# Properties predicted by machine learning for real and hypothetical materials (not simulated directly)

[ML-r2SCAN and r2SCAN+rVV10] orthorhombic Zn₂MgTeSe₂ (space group Cmc2₁, no. 36): optical dielectric constant = 5.90
[ML-HSE06, on the structure from r2SCAN+rVV10] tetragonal Ag₃CoFeAl₂S₇ (space group P4₁22, no. 91): optical dielectric constant ε_∞ calculated with HSE06 = 6.96
[ML-r2SCAN meta-GGA] Li2MgHfO4 (space group P-4m2): optical dielectric constant = 3.65
[ML-r2SCAN meta-GGA] tetragonal BiSnK (space group I-42d, no. 122): high-frequency dielectric constant ε_∞ (r2SCAN) = 16.5
[ML-r2SCAN and HSE06] monoclinic Ga₂TlRb₃F₁₂ (space group Pc, no. 7): optical dielectric constant = 2.16
[ML-r2SCAN meta-GGA] orthorhombic Tl₃O₄ (space group Pbam, no. 55): optical dielectric constant = 6.95
[ML-r2SCAN meta-GGA] orthorhombic SnTi₄GeO₁₂ (space group Cmcm, no. 63): optical dielectric constant = 5.78
[ML-HSE06 hybrid DFT] triclinic Hf₃TeC₃N₆Cl₇ (space group P1, no. 1): optical dielectric constant = 3.65